Values estimated by a neural network for possibly hypothetical materials (not simulated directly)

Pa2ZrSn (Pmmn, #59) was studied in ML-r²SCAN, where its spectral extent of optical hyperbolicity equals 0.00 eV.

Within ML-r²SCAN, Zr2InPb3 (P-4m2, #115) is found to have a Pugh ratio (K/G) of 1.7.

Ca2CuGa (P2_1/m, #11) was studied in ML-r²SCAN, where its net magnetic moment μ equals 0.00 μB per atom.

Within ML-r²SCAN, Zr3CSbP (P-3m1, #164) is found to have a volume-normalized absorption cross section of a small nanosphere in water (400–700 nm) of 17 μm²/μm³.